Estimated by a model fitted to DFT

According to estimated r²SCAN+rVV10, LaCd(100) (Pm$\bar{3}$m) on a Bi$_2$TeO$_6$(010) (Cmce) substrate (remark: this method failed a lab check: work of separation) has a work of separation of 6.65 J/m².
At the estimated r²SCAN+rVV10 level, KF(100) (Fm$\bar{3}$m) on a SrN$_2$O$_6$(100) (Pa$\bar{3}$) substrate shows a work of separation of 0.22 J/m².
At the estimated r²SCAN+rVV10 level, I-42m Cu2HgSiTe4(001) on P42/mnm FeGa3(001) shows a work of separation of 1.23 J/m².
According to estimated r²SCAN+rVV10, WC(10$\bar{1}$0) (P$\bar{6}$m2) on a CaZn$_2$P$_2$(10$\bar{1}$1) (P$\bar{3}$m1) substrate (remark: this method failed a lab check: work of separation) has a work of separation of 1.34 J/m².
According to estimated r²SCAN+rVV10, Pnma GdAlO3(100) on P-4m2 HgCdTe2(100) [zincblende (110)] has a work of separation of 0.39 J/m².
According to estimated r²SCAN+rVV10, ZrRh$_3$(110) (Pm$\bar{3}$m) on a ZrRu(100) (Pm$\bar{3}$m) substrate has a work of separation of 5.1 J/m².
At the estimated r²SCAN+rVV10 level, Sr(0001) (P6$_3$/mmc) on a Bi$_4$Se$_3$(0001) (R$\bar{3}$m) substrate shows a work of separation of 1.61 J/m².
According to estimated r²SCAN+rVV10, NaCl(110) (Fm$\bar{3}$m) on a RuAs$_2$(010) (Pnnm) substrate has a work of separation of 0.52 J/m².
According to estimated r²SCAN+rVV10, Ag$_2$ZnSiS$_4$(010) (Pc) on an In$_4$Se$_3$(010) (Pnnm) substrate has a work of separation of 0.28 J/m².
At the estimated r²SCAN+rVV10 level, Y$_5$Si$_3$(10$\bar{1}$0) (P6$_3$/mcm) on a NiAl(110) (Pm$\bar{3}$m) substrate shows a work of separation of 2.74 J/m².
At the estimated r²SCAN+rVV10 level, NbPd$_3$(001) (I4/mmm) on a Hf$_2$Ge(112) (I4/mcm) substrate shows a work of separation of 3.98 J/m².
According to estimated r²SCAN+rVV10, TiAl(101) bonded to ZrSiO$_4$(101) (remark: this method failed a lab check: a work of adhesion's change between two substrates) has a work of separation of 1.73 J/m².
At the estimated r²SCAN+rVV10 level, NbGe$_2$(0001) (P6$_2$22) on a Ho$_2$O$_2$Se(0001) (P$\bar{3}$m1) substrate (remark: this method failed a lab check: work of separation) shows a work of separation of 1.27 J/m².
At the estimated r²SCAN+rVV10 level, Fm-3m LuS(100) on Fm-3m Ag(100) shows a work of separation of 1.48 J/m².
According to estimated r²SCAN+rVV10, PbTe(100) (Fm$\bar{3}$m) on a BaSnO$_3$(100) (Pm$\bar{3}$m) substrate has a work of separation of 0.79 J/m².
At the estimated r²SCAN+rVV10 level, Cd(0001) bonded to B-terminated MoB$_2$(0001) (remark: this method has passed no lab check, and failed one on pairs that react) shows a work of separation of 1.44 J/m².
At the estimated r²SCAN+rVV10 level, NiB(110) (Cmcm) on a TaB$_2$(10$\bar{1}$1) (P6/mmm) substrate shows a work of separation of 3.15 J/m².
At the estimated r²SCAN+rVV10 level, P63/mmc Re(0001) on P21/c Pt5Se4(001) shows a work of separation of 2.29 J/m².
At the estimated r²SCAN+rVV10 level, Rh(100) (Fm$\bar{3}$m) on a NbIr$_3$(111) (Pm$\bar{3}$m) substrate shows a work of separation of 5.32 J/m².
According to estimated r²SCAN+rVV10, Ir(110) (Fm$\bar{3}$m) on an InSbS$_3$(001) (Pnma) substrate (remark: this method failed a lab check: work of separation) has a work of separation of 2.32 J/m².
According to estimated r²SCAN+rVV10, MoO$_2$(010) (P2$_1$/c) on a Ni(100) (Fm$\bar{3}$m) substrate has a work of separation of 2.12 J/m².
According to estimated r²SCAN+rVV10, AgScO$_2$(01$\bar{1}$2) (R$\bar{3}$m) on a SnSe$_2$(0001) (P$\bar{3}$m1) substrate has a work of separation of 0.46 J/m².
According to estimated r²SCAN+rVV10, ZnSe(100) (F$\bar{4}$3m) on a CaMg$_2$Bi$_2$(0001) (P$\bar{3}$m1) substrate has a work of separation of 0.86 J/m².
According to estimated r²SCAN+rVV10, La(001) bonded to Ta-terminated tungsten carbide-type TaN(0001) (remark: this method has passed no lab check, and failed one on pairs that react) has a work of separation of 2.98 J/m².